Machine-learning estimates, not calculations

Task: estimate the surrogate r²SCAN+rVV10 result for Pm-3m TiRu(100) on P-3m1 CaMg2Sb2(0001) (remark: this method failed a lab check: work of separation).
Answer: work of separation 2.29 J/m²

Task: estimate the surrogate r²SCAN+rVV10 result for P-4m2 Si3Ge(210) [diamond structure (310)] on I41/amd TaBO4(110).
Answer: work of separation 1.42 J/m²

Q: What does surrogate r²SCAN+rVV10 give for Ti(0001) on N-ended Ta2N(11−21) (ε-Fe2N structure) (remark: this method has passed no lab check, and failed one on pairs that react)?
A: The work of separation is 4.47 J/m².

Q: What does surrogate r²SCAN+rVV10 give for Cu2GeTe3(101) (Imm2) with a Pd(111) (Fm-3m) overlayer?
A: The work of separation is 2.25 J/m².

Task: estimate the surrogate r²SCAN+rVV10 result for Na3OCl(110) (Pm-3m) with a SrPd2(110) (Fd-3m) overlayer (remark: this method failed a lab check: work of separation).
Answer: work of separation 0.88 J/m²

Q: What does surrogate r²SCAN+rVV10 give for Cr3C2(001) (Pnma) with a ZrAl3(001) (I4/mmm) overlayer?
A: The work of separation is 4.23 J/m².

Q: What does surrogate r²SCAN+rVV10 give for Fm-3m Li2Se(111) on P42/nmc ZrO2(100)?
A: The work of separation is 1.25 J/m².

Q: What does surrogate r²SCAN+rVV10 give for ScRh3(111) (Pm-3m) with a PtSn2(111) (Fm-3m) overlayer?
A: The work of separation is 2.65 J/m².

Q: What does surrogate r²SCAN+rVV10 give for LaSn3(111) (Pm-3m) with a Co(0001) (P63/mmc) overlayer?
A: The work of separation is 2.81 J/m².

Q: What does surrogate r²SCAN+rVV10 give for Pt(111) on TiAl-terminated antiperovskite-type Ti3AlC(111) (remark: this method has passed no lab check, and failed one on pairs that react)?
A: The work of separation is 5.94 J/m².

Q: What does surrogate r²SCAN+rVV10 give for BiVO4(11-1) (C2/c) with a TiSi(001) (Pnma) overlayer (remark: this method failed a lab check: work of separation)?
A: The work of separation is 1.57 J/m².

Q: What does surrogate r²SCAN+rVV10 give for Im-3m Nb(110) on I-42d AgGaSe2(103) (remark: this method failed a lab check: work of separation)?
A: The work of separation is 2.69 J/m².

Task: estimate the surrogate r²SCAN+rVV10 result for LiI(110) (Fm-3m) with an Au(100) (Fm-3m) overlayer (remark: this method failed a lab check: work of separation).
Answer: work of separation 0.62 J/m²

Task: estimate the surrogate r²SCAN+rVV10 result for F-43m ZnSe(111)A on Cmcm La3TaO7(110).
Answer: work of separation 1.02 J/m²

Q: What does surrogate r²SCAN+rVV10 give for Cu(111) (Fm-3m) with a ZrIr3(111) (Pm-3m) overlayer?
A: The work of separation is 3.82 J/m².

Q: What does surrogate r²SCAN+rVV10 give for KYS2(10-14) (R-3m) with a PbCl2(101) (Pnma) overlayer?
A: The work of separation is 0.56 J/m².

Q: What does surrogate r²SCAN+rVV10 give for R-3c NdAlO3(10-14) on F-43m ZnS(110)?
A: The work of separation is 0.89 J/m².

Task: estimate the surrogate r²SCAN+rVV10 result for MgO(100) (Fm-3m) with a HoMg(100) (Pm-3m) overlayer (remark: this method failed a lab check: work of separation).
Answer: work of separation 0.87 J/m²

Task: estimate the surrogate r²SCAN+rVV10 result for LiBr(110) (Fm-3m) with a ZnGeP2(101) (I-42d) overlayer.
Answer: work of separation 0.43 J/m²

Task: estimate the surrogate r²SCAN+rVV10 result for Mg(0001) (P63/mmc) with a Ta(100) (Im-3m) overlayer.
Answer: work of separation 2.35 J/m²

Task: estimate the surrogate r²SCAN+rVV10 result for AlN(0001)B (P63mc) with a ZrTe2(0001) (P-3m1) overlayer (remark: this method failed a lab check: work of separation).
Answer: work of separation 0.68 J/m²

Task: estimate the surrogate r²SCAN+rVV10 result for FeSn(10-10) (P6/mmm) with a TiGa3(101) (I4/mmm) overlayer.
Answer: work of separation 2.32 J/m²

Q: What does surrogate r²SCAN+rVV10 give for AgGaSe2(101) (I-42d) with a BaH2(001) (Pnma) overlayer?
A: The work of separation is 0.73 J/m².

Task: estimate the surrogate r²SCAN+rVV10 result for Pm-3m LiTl(110) on I4/mcm CuAl2(110).
Answer: work of separation 1.43 J/m²